A fitted model's guesses for materials that may not exist:

In₀.₅₆₂₅Ga₀.₄₃₇₅P/Al₀.₈₁₂₅Ga₀.₁₈₇₅P heterostructure, coherently strained to (001)-oriented GaAs₀.₁₈₇₅P₀.₈₁₂₅ / ML-HSE06+SOC (remark: this method failed a lab check) / conduction band offset E_c(Al₀.₈₁₂₅Ga₀.₁₈₇₅P) − E_c(In₀.₅₆₂₅Ga₀.₄₃₇₅P) -0.30 eV
In0.75Ga0.25As/In0.5Al0.25Ga0.25As0.3125P0.6875 on Al0.6875Ga0.3125Sb(001) / ML-HSE06+SOC (remark: this method failed a lab check) / conduction band offset E_c(In₀.₅Al₀.₂₅Ga₀.₂₅As₀.₃₁₂₅P₀.₆₈₇₅) − E_c(In₀.₇₅Ga₀.₂₅As) 0.60 eV
germanium/Si₀.₈₇₅Ge₀.₁₂₅ heterostructure, coherently strained to (001)-oriented Si / ML-HSE06+SOC (remark: this method failed a lab check) / conduction band offset E_c(Si₀.₈₇₅Ge₀.₁₂₅) − E_c(Ge) -0.36 eV
In₀.₈₁₂₅Ga₀.₁₈₇₅As₀.₈₇₅Sb₀.₁₂₅/silicon heterostructure, coherently strained to (110)-oriented GaAs / ML-HSE06+SOC (remark: this method failed a lab check) / conduction band offset E_c(Si) − E_c(In₀.₈₁₂₅Ga₀.₁₈₇₅As₀.₈₇₅Sb₀.₁₂₅) 0.16 eV
Al₀.₆₂₅Ga₀.₃₇₅N/In₀.₀₆₂₅Ga₀.₉₃₇₅N heterostructure, coherently strained to (0001)-oriented Al₀.₁₈₇₅Ga₀.₈₁₂₅N / ML-HSE06+SOC (remark: this method failed a lab check) / conduction band offset E_c(In₀.₀₆₂₅Ga₀.₉₃₇₅N) − E_c(Al₀.₆₂₅Ga₀.₃₇₅N) -0.94 eV
In0.5Al0.5As/In0.8125Al0.1875As on InP(001) / ML-HSE06+SOC (remark: this method failed a lab check) / conduction band offset E_c(In₀.₈₁₂₅Al₀.₁₈₇₅As) − E_c(In₀.₅Al₀.₅As) -0.43 eV
In₀.₂₅Ga₀.₇₅N/In₀.₁₂₅Al₀.₈₇₅N heterostructure, coherently strained to (0001)-oriented ZnO / ML-HSE06+SOC (remark: this method failed a lab check) / conduction band offset E_c(In₀.₁₂₅Al₀.₈₇₅N) − E_c(In₀.₂₅Ga₀.₇₅N) 1.30 eV
Si₀.₇₅Ge₀.₁₅₆₂₅Sn₀.₀₉₃₇₅/Si₀.₁₈₇₅Ge₀.₈₁₂₅ heterostructure, coherently strained to (001)-oriented Si₀.₃₇₅Ge₀.₆₂₅ / ML-HSE06+SOC (remark: this method failed a lab check) / conduction band offset E_c(Si₀.₁₈₇₅Ge₀.₈₁₂₅) − E_c(Si₀.₇₅Ge₀.₁₅₆₂₅Sn₀.₀₉₃₇₅) 0.35 eV
In₀.₅₆₂₅Ga₀.₄₃₇₅As/In₀.₆₈₇₅Ga₀.₃₁₂₅As₀.₅P₀.₅ heterostructure, coherently strained to (001)-oriented In₀.₃₇₅Al₀.₆₂₅As / ML-HSE06+SOC (remark: this method failed a lab check) / conduction band offset E_c(In₀.₆₈₇₅Ga₀.₃₁₂₅As₀.₅P₀.₅) − E_c(In₀.₅₆₂₅Ga₀.₄₃₇₅As) 0.16 eV
zinc oxide/Al₀.₂₅Ga₀.₇₅N heterostructure, coherently strained to (0001)-oriented GaN / ML-HSE06+SOC (remark: this method failed a lab check) / conduction band offset E_c(Al₀.₂₅Ga₀.₇₅N) − E_c(ZnO) 0.65 eV
germanium/Si₀.₈₄₃₇₅Ge₀.₁₅₆₂₅ heterostructure, coherently strained to (110)-oriented Si₀.₈₇₅Sn₀.₁₂₅ / ML-HSE06+SOC (remark: this method failed a lab check) / conduction band offset E_c(Si₀.₈₄₃₇₅Ge₀.₁₅₆₂₅) − E_c(Ge) -0.34 eV
GaAs0.5Sb0.5/AlP on GaAs(001) / ML-HSE06+SOC (remark: this method failed a lab check) / conduction band offset E_c(AlP) − E_c(GaAs₀.₅Sb₀.₅) -0.53 eV
GaAs₀.₇₅Sb₀.₂₅/GaAs₀.₂₅Sb₀.₇₅ heterostructure, coherently strained to (001)-oriented In₀.₆₈₇₅Al₀.₃₁₂₅As / ML-HSE06+SOC (remark: this method failed a lab check) / conduction band offset E_c(GaAs₀.₂₅Sb₀.₇₅) − E_c(GaAs₀.₇₅Sb₀.₂₅) 0.35 eV
InP/Al0.6875Ga0.3125As on In0.1875Al0.8125As(001) / ML-HSE06+SOC (remark: this method failed a lab check) / conduction band offset E_c(Al₀.₆₈₇₅Ga₀.₃₁₂₅As) − E_c(InP) 0.46 eV
aluminum phosphide/Al₀.₂₅Ga₀.₇₅P heterostructure, coherently strained to (001)-oriented GaP / ML-HSE06+SOC (remark: this method failed a lab check) / conduction band offset E_c(Al₀.₂₅Ga₀.₇₅P) − E_c(AlP) 0.48 eV
In₀.₁₂₅Ga₀.₈₇₅Sb/CdS₀.₅₆₂₅Se₀.₄₃₇₅ heterostructure, coherently strained to (110)-oriented GaAs / ML-HSE06+SOC (remark: this method failed a lab check) / conduction band offset E_c(CdS₀.₅₆₂₅Se₀.₄₃₇₅) − E_c(In₀.₁₂₅Ga₀.₈₇₅Sb) -0.33 eV